According to ML-r2SCAN meta-GGA, IrYSn2 (P4/mmm) has an optical dielectric constant (imaginary part, 633 nm) of 19.1.
According to ML-r2SCAN meta-GGA, Ga4FeCu3Au12 (Pmmm) has an optical dielectric constant (imaginary part, 633 nm) of 16.1.
At the ML-r2SCAN meta-GGA level, Hf2Mn3Fe (R-3m) shows an optical dielectric constant (imaginary part, 633 nm) of 27.6.
At the ML-r2SCAN meta-GGA level, Al6Zn12P15Pd2 (P-4m2) shows an optical dielectric constant (imaginary part, 633 nm) of 3.7.